Machine-learning estimates, not calculations

[ML-predicted r2SCAN+rVV10] P63/mmc LiO(10-10) on R-3m LaCuO2(01-12): work per unit area to separate the interface into two free surfaces = 0.86 J/m2
[ML-predicted r2SCAN+rVV10] CuAu(101) deposited on scheelite-type SrMoO4(112) (remark: this method failed a lab check: a work of adhesion's change between two substrates): reversible work per unit area to separate the interface into two free surfaces = 0.68 J/m2
[ML-predicted r2SCAN+rVV10] Fm-3m Al(100) on P-3m1 La2O2Se(0001) (remark: this method failed a lab check: work of separation): work per unit area to separate the interface into two free surfaces = 0.96 J/m2
[ML-predicted r2SCAN+rVV10] YGe(111)/CuAu3(100): work per unit area to separate the interface into two free surfaces = 2.49 J/m2
[ML-predicted r2SCAN+rVV10] TaB2(10-12)/PrMg2(111): work per unit area to separate the interface into two free surfaces = 3.2 J/m2
[ML-predicted r2SCAN+rVV10] Ru7B3(10-10)/rhombohedral Ga2O3(01-12) (remark: this method failed a lab check: work of separation): work per unit area to separate the interface into two free surfaces = 1.94 J/m2
[ML-predicted r2SCAN+rVV10] Zr2InN(0001)/trigonal Pr2O3(0001) (remark: this method failed a lab check: work of separation): work per unit area to separate the interface into two free surfaces = 1.95 J/m2
[ML-predicted r2SCAN+rVV10] ScRh3(100)/ErMg(100): work per unit area to separate the interface into two free surfaces = 4.58 J/m2
[ML-predicted r2SCAN+rVV10] Pt(001) on HfC(110) (rock salt structure) (remark: this method has passed no lab check, and failed one on pairs that react): reversible work per unit area to separate the interface into two free surfaces = 5.17 J/m2
[ML-predicted r2SCAN+rVV10] SrGeO3(10-1)/CaSO4(010): work per unit area to separate the interface into two free surfaces = 0.77 J/m2
[ML-predicted r2SCAN+rVV10] NbRu(111)/K2Te(110) (remark: this method failed a lab check: work of separation): work per unit area to separate the interface into two free surfaces = 1.15 J/m2
[ML-predicted r2SCAN+rVV10] MoP2(010)/Na2Se(111) (remark: this method failed a lab check: work of separation): work per unit area to separate the interface into two free surfaces = 0.31 J/m2
[ML-predicted r2SCAN+rVV10] HfIr3(111)/Al(100): work per unit area to separate the interface into two free surfaces = 4.65 J/m2
[ML-predicted r2SCAN+rVV10] Cs2SnCl6(100)/cubic GaN(100): work per unit area to separate the interface into two free surfaces = 0.41 J/m2
[ML-predicted r2SCAN+rVV10] Pm-3m SrHg(100) on Cmmm Nb5B6(010): work per unit area to separate the interface into two free surfaces = 2.43 J/m2
[ML-predicted r2SCAN+rVV10] Ce(001) deposited on Si3N4(10−10) (β-silicon nitride type) (remark: this method failed its lab check): reversible work per unit area to separate the interface into two free surfaces = 2.56 J/m2
[ML-predicted r2SCAN+rVV10] NiB(111)/ZnSiN2(100) (remark: this method failed a lab check: work of separation): work per unit area to separate the interface into two free surfaces = 2.44 J/m2
[ML-predicted r2SCAN+rVV10] YPt2(100)/Rh2O3(100) (remark: this method failed a lab check: work of separation): work per unit area to separate the interface into two free surfaces = 3.18 J/m2
[ML-predicted r2SCAN+rVV10] c-BN(111)A/SrHBr(001): work per unit area to separate the interface into two free surfaces = 0.65 J/m2
[ML-predicted r2SCAN+rVV10] Cu3Ge(001)/LaZn5(10-10): work per unit area to separate the interface into two free surfaces = 2.93 J/m2
[ML-predicted r2SCAN+rVV10] LaGa2(0001)/Rb2PbCl6(111) (remark: this method failed a lab check: work of separation): work per unit area to separate the interface into two free surfaces = 3.57 J/m2
[ML-predicted r2SCAN+rVV10] P4/mmm Sr2Nb5O9(001) on P4/mmm TiAl(110): work per unit area to separate the interface into two free surfaces = 2.19 J/m2
[ML-predicted r2SCAN+rVV10] Pm-3m LiTl(110) on Pm-3m RbGeI3(110) (remark: this method failed a lab check: work of separation): work per unit area to separate the interface into two free surfaces = 0.42 J/m2
[ML-predicted r2SCAN+rVV10] NaMgF3(010)/CuCl(100): work per unit area to separate the interface into two free surfaces = 0.47 J/m2